Estimated by a model fitted to DFT

crystal & symmetry & case & theory & result \\
\hline
zinc-blende GaAs & F-43m & Ca_Ga substitutional defect directly beside an extra C atom between lattice sites & estimated HSE06 & binding energy of the neutral pair 1.04 eV \\
bixbyite Sc2O3 & - & Ca_Sc-Li_Sc pair & ML-predicted HSE06 & binding energy (positive if they attract) (Ca_Sc(-1) + Li_Sc(-2) → Ca_Sc–Li_Sc(-3)) -0.38 eV \\
3C-SiC & F-43m & nearest-neighbor pair of a phosphorus atom occupying a silicon site and a barium atom occupying a silicon site & ML-HSE06 & fixed-charge binding energy for Ba_Si(-2) + P_Si(+1) → Ba_Si–P_Si(-1) 1.12 eV \\
HfZrO4 & Pc & substitutional Sc on the Zr site paired with substitutional O on the Hf site at nearest-neighbour distance, an ordered alloy & ML-HSE06 & neutral-state association energy 1.16 eV \\
monoclinic HfO2 & P21/c & nearest-neighbor pair of a Sr_Hf substitution and Al in place of one Hf atom & estimated HSE06 & complex binding energy, Al_Hf(-1) + Sr_Hf(-2) → Al_Hf–Sr_Hf(-3) 0.22 eV \\
zinc-blende InP & - & nearest-neighbor pair of an I_P substitution and As in place of one In atom & ML-estimated HSE06 & binding energy of the pair in charge state 0 0.95 eV \\
wurtzite ZnO & P63mc & vacancy of O next to interstitial Ni & surrogate HSE06 & neutral complex dissociation energy 0.53 eV \\
zinc-blende AlAs & - & one Ta atom in place of a host Al atom adjacent to one Mg atom in place of a host Al atom & surrogate HSE06 & reaction energy gain for Mg_Al(-1) + Ta_Al(0) → Mg_Al–Ta_Al(-1) 0.07 eV \\